# Learned estimates of DFT results for real and hypothetical materials (not first-principles results)

Crystal	Symmetry	Case	Functional	Remark	Result
YSF	P4/nmm	interstitial H	ML-r²SCAN with HSE06 band edges	further charges may be stable	donor level (0/+1) below E$_{c}$ 0.00 eV
RuAl$_{4}$MgO$_{8}$	R3m, No. 160	-	ML-r²SCAN+U	-	energy separation to the next valence band of the same spin 0.012 eV